PaCr₃Li₂Ge₆ (C2/m) by ML-r2SCAN -> plasma frequency 1.73 eV